| compound | method | remark | mass per unit volume [g cm⁻³] |
|---|---|---|---|
| melt-quenched amorphous GeAsSe (atomic ratio Ge:As:Se = 36:21:43) | ML-r2SCAN+rVV10 | a learned potential made the glass | 4.65 |